Surrogate-model predictions

We ran surrogate r²SCAN+rVV10 on orthorhombic InS(101)/cubic ZrO₂(111) and found that its ideal work of separation is 0.75 J m-2.
When Pnma TiB(101) on Pm-3m TmAu(110) is calculated with surrogate r²SCAN+rVV10, the ideal work of separation is 2.95 J m-2.
When P213 PdGa(100) on P63/mmc Ti3AlC2(0001) is calculated with surrogate r²SCAN+rVV10, the ideal work of separation is 3.7 J m-2.
When Fm-3m BaO(100) on C2/m AlNbO4(001) is calculated with surrogate r²SCAN+rVV10, the ideal work of separation is 0.86 J m-2.
When monoclinic Hf₂Te(001)/AlB2-type YSi₂(11-20) is calculated with surrogate r²SCAN+rVV10, the ideal work of separation is 1.22 J m-2.
We ran surrogate r²SCAN+rVV10 on cubic Yb(110)/tetragonal TiGa₃(112) and found that its ideal work of separation is 1.82 J m-2.
We ran surrogate r²SCAN+rVV10 on tetragonal MoO₂(101)/hexagonal MoN(10-11) and found that its ideal work of separation is 2.79 J m-2.
When tetragonal VNi₃(101)/α-Pt₂Si(100) is calculated with surrogate r²SCAN+rVV10, the ideal work of separation is 4.51 J m-2.
When Ce(001) in contact with MoO₃(100) (molybdite structure) is calculated with surrogate r²SCAN+rVV10 (remark: this method failed a lab check: a work of adhesion's change between two substrates), the ideal work of separation is 4.69 J m-2.
We ran surrogate r²SCAN+rVV10 on hexagonal Mg(10-10)/β-FeSi₂(010) (remark: this method failed a lab check: work of separation) and found that its ideal work of separation is 1.95 J m-2.
We ran surrogate r²SCAN+rVV10 on P-43m Cu3NbSe4(110) on I4mm BaSrTi2O6(100) [perovskite (110)] and found that its ideal work of separation is 0.94 J m-2.
We ran surrogate r²SCAN+rVV10 on orthorhombic Zr₃AlN(001)/cubic Ir(110) and found that its ideal work of separation is 5.49 J m-2.
We ran surrogate r²SCAN+rVV10 on rhombohedral NaHF₂(11-20)/cubic C(110) and found that its ideal work of separation is 0.79 J m-2.
We ran surrogate r²SCAN+rVV10 on Ir(111) in contact with LaGaO₃(100) (orthorhombic perovskite structure) (remark: this method failed a lab check: a work of adhesion's change between two substrates) and found that its ideal work of separation is 1.49 J m-2.
We ran surrogate r²SCAN+rVV10 on Pnma Pt3Ge2(100) on R-3m RbSmO2(10-14) (remark: this method failed a lab check: work of separation) and found that its ideal work of separation is 1.37 J m-2.
We ran surrogate r²SCAN+rVV10 on cubic Mg₂Ge(110)/tetragonal Ca₄Sb₂O(001) and found that its ideal work of separation is 0.64 J m-2.
When bcc Ta(110)/antiperovskite Ti₃AlN(100) is calculated with surrogate r²SCAN+rVV10, the ideal work of separation is 3.83 J m-2.
We ran surrogate r²SCAN+rVV10 on Fd-3m Bi2Ru2O7(100) on Im-3m Ta(100) and found that its ideal work of separation is 5.06 J m-2.
We ran surrogate r²SCAN+rVV10 on monoclinic SrBi₂O₄(100)/cubic ScNiSb(110) and found that its ideal work of separation is 1.07 J m-2.
When orthorhombic ZnSiN₂(100)/rhombohedral AgScO₂(01-12) is calculated with surrogate r²SCAN+rVV10, the ideal work of separation is 1.73 J m-2.
We ran surrogate r²SCAN+rVV10 on monoclinic BiSe₂(100)/tetragonal BaTiO₃(100) and found that its ideal work of separation is 0.64 J m-2.
When Td-TaIrTe₄(001)/cubic ZnS(111)B is calculated with surrogate r²SCAN+rVV10 (remark: this method failed a lab check: work of separation), the ideal work of separation is 0.53 J m-2.
We ran surrogate r²SCAN+rVV10 on Re(0001) in contact with LaPO₄(001) (monazite structure) (remark: this method failed a lab check: a work of adhesion's change between two substrates) and found that its ideal work of separation is 1.01 J m-2.
We ran surrogate r²SCAN+rVV10 on orthorhombic CaAg(010)/rhombohedral Sr₂NI(11-20) (remark: this method failed a lab check: work of separation) and found that its ideal work of separation is 0.75 J m-2.
We ran surrogate r²SCAN+rVV10 on Cmcm YGe3(021) on Cmc21 ZrGeTe4(010) (remark: this method failed a lab check: work of separation) and found that its ideal work of separation is 0.61 J m-2.
When TaN(10-10) [P-6m2]/orthorhombic Rb₂PtS₂(011) is calculated with surrogate r²SCAN+rVV10 (remark: this method failed a lab check: work of separation), the ideal work of separation is 0.55 J m-2.
We ran surrogate r²SCAN+rVV10 on P6/mmm MgB2(0001) on I4/mmm Gd2BiO2(101) and found that its ideal work of separation is 2.12 J m-2.
When trigonal Co₂AlSi₂(01-11)/monoclinic MoO₂(100) is calculated with surrogate r²SCAN+rVV10, the ideal work of separation is 1.68 J m-2.
We ran surrogate r²SCAN+rVV10 on orthorhombic Ba₂ZnAs₂(010)/rock-salt CdO(100) and found that its ideal work of separation is 0.81 J m-2.
When tetragonal CdAs₂(100)/orthorhombic BaCu₂Se₂(001) is calculated with surrogate r²SCAN+rVV10, the ideal work of separation is 1 J m-2.
When tetragonal TaO₂(110)/β-W(100) is calculated with surrogate r²SCAN+rVV10, the ideal work of separation is 2.69 J m-2.
When hexagonal Dy(10-10)/monoclinic SrAl₄O₇(100) is calculated with surrogate r²SCAN+rVV10 (remark: this method failed a lab check: work of separation), the ideal work of separation is 1.76 J m-2.